Estimates from a network trained on simulations for possibly hypothetical materials (not first-principles results)

With ML-r²SCAN+rVV10, we obtain for ZrTi7Al4Sb8 (space group No. 164) a bulk modulus of 98 GPa. With ML-r²SCAN+rVV10, we obtain for amorphous Zr23.1Si12.4O51.6N12.9 (remark: a learned potential made the glass) a density of 4.5 g/cm³. With ML-r2SCAN, we obtain for a neutral missing S atom in Ag8Ge2S (space group No. 99) (at the S-rich extreme) a defect formation energy of 1.5 eV. Calculations on C18H32N8O2 (space group No. 2) with ML-r²SCAN+U (remark: without LO-TO splitting) yield a top optical phonon of 3201 cm⁻¹. Calculations on a Cd0.625Hg0.375Te/MgTe heterostructure (substrate: InP(001)) with ML-HSE06 + spin-orbit coupling (remark: this method failed a lab check) yield an electron barrier from the first layer into the second of 1.1 eV. Calculations on Si4W3 (space group I4/mmm) with ML-r2SCAN yield a shear modulus of 186 GPa. With ML-HSE06, we obtain for an Ag-on-Ca substitution in Ca3Al2P4 (space group No. 15) (remark: further charges may be stable) a transition level above valence band (0/-1) of 0.1 eV. With ML-r2SCAN, we obtain for a neutral missing O atom in Ni9GeW4O22 (space group No. 146) (at the O-rich extreme) a defect formation energy of 4.0 eV.